Surrogate-model predictions for real and hypothetical materials (not simulated directly)

At the ML-r²SCAN+rVV10 level, RbSbClF6 (P1) shows a bulk elastic modulus of 17.7 GPa. According to ML-DFT (r2SCAN), NdCuO3 (Pbcm) has a high-frequency dielectric constant of 6.30. At the ML-r²SCAN+rVV10 with HSE06 band edges level, Hf (0001) on top of rutile-type TiO2 (110) shows an electron barrier height of 0.25 eV. According to ML-hybrid DFT (HSE06), the (10-17) face of CaAl2Te4 (R-3m) (from the bulk band edges) has an ionization energy of 5.11 eV. At the ML-HSE06 with spin-orbit coupling where it matters, averaged at 300 K, over all directions level, Na2In2TeSe3 (C2) shows an avg. mh* at the HSE06 level of 0.71 m₀. At the ML-DFT (r2SCAN) level, amorphous Si93Sc7 oxynitride with 12% N (remark: a learned potential made the glass) shows an energy of formation of -2.68 eV atom⁻¹. According to ML-DFT (r2SCAN), Sb9Au3N2 (P-3m1) has a Drude plasma energy ħΩ_p of 3.44 eV. At the ML model of the study of adsorption in HSE06+D4 (starting from r²SCAN's structures) level, the (11-1) surface of Ag6MgMo10O33 (P1) shows an adsorption energy E_ads of OH calculated using HSE06 with the D4 dispersion correction of 1.09 eV. At the ML-DFT (r2SCAN) level, Ac3GeSe2 (Immm) shows a bulk resistivity at room temperature of 26.1 μΩ cm. At the ML-DFT (r2SCAN) level, a dilute Ti solute in Mn (elemental manganese) (P4132) shows an enthalpy of dissolution of the solute from its elemental form of -0.20 eV. According to ML-DFT (r2SCAN), the (101) face of SrZn2Po3 (Cmmm) (from the bulk band edges) has an ionization energy of 4.54 eV. According to ML-DFT (r2SCAN), Sr7La14Ga14CuPt (R-3m) has a shear elastic modulus of 21.5 GPa.